crystal, space group, functional, formation energy [eV per atom]
monoclinic Ni1 O5 Sc2, C2/c, ML-r2SCAN+U, -2.68
tetragonal As4 V5, I4/m, ML-r²SCAN, -0.58